- HfMoGa [Imma]: ML-r2SCAN predicted electronic band gap 0.0 eV